# Output of a DFT surrogate for materials that may not exist (not simulated directly)

Ca2SrPd2 intermetallic (No. 71), (011) slab by ML-DFT-PBEsol -> surface energy σ 0.7 J m-2
ZnSnP2 (P-4m2), interstitial Sn by ML-r²SCAN with HSE06 band edges (remark: further charges may be stable) -> charge-state transition level (+/0) referenced to the VBM 1.0 eV
C13H16O3 (No. 4) by ML-DFT-r2SCAN -> r2SCAN-calculated ε_inf 2.6
CdAlBiTe (R3m), temperature: 300 by ML-r²SCAN+rVV10 -> isotopically pure average lattice thermal conductivity at 300 K (r2SCAN, BTE) 7 W/(m·K)
RbGaOTe (No. 129), (102) slab by ML-DFT-r2SCAN -> IP 4.1 eV
lanthanum oxide (LaO3) (No. 11) by ML-GW (G0W0@HSE06) -> predicted band-gap energy 3.8 eV
cesium tin hydride (Cs2SnH6) (No. 225) by ML-r²SCAN and r²SCAN+rVV10 -> ε∞ 3.1
Ba2ZnBiAs (P21/m), at 300 K by ML-r²SCAN+rVV10 -> lattice thermal conductivity κ_pure of isotopically pure material 1.3 W/(m·K)
neodymium zirconium oxide (Nd2Zr2O7) (No. 2) by ML-r²SCAN+U -> bulk modulus K 138 GPa
SrO2(001) (I4/mmm) with a KF(100) (Fm-3m) overlayer by ML-r²SCAN+rVV10 (remark: this method failed a lab check) -> ideal work of separation (W_sep) 0.4 J m-2
niobium thallium palladium selenide (Nb8Tl3Pd3Se22) (No. 12) by ML-r²SCAN+rVV10 -> E_form -0.8 eV atom⁻¹
Zn0.125Cd0.875S0.125Se0.875/In0.4375Al0.5625As on InP(001) by ML-HSE06+SOC (remark: this method failed a lab check) -> CBO (In0.4375Al0.5625As − Zn0.125Cd0.875S0.125Se0.875) 0.7 eV